Machine-learning estimates, not calculations

At the estimated r2SCAN+rVV10 level, P63/mmc WB2(0001) on I4/mcm Zr2Si(101) shows a work of interfacial separation of 4.21 J m⁻².

At the estimated r2SCAN+rVV10 level, OsAl2(001) (I4/mmm) on a CaI2(0001) (P-3m1) substrate shows a work of interfacial separation of 0.22 J m⁻².